Calculated results with some random noise added

GaP, K interstitial migration, +1 charge state | approximate r²SCAN | barrier to long-range migration in three dimensions 1.48 eV